Task: estimate the ML-r2SCAN shifted to the HSE06 gap result for CsCd(CO$_{2}$)$_{3}$ (R3).
Answer: direct absorption edge (α = 1 μm⁻¹) 5.11 eV

Q: What does ML-r2SCAN+rVV10 give for Ba$_{6}$Eu$_{11}$Cd$_{6}$Sb$_{14}$PSe (Pmmn)?
A: The μ_0M_s is 0.729 T.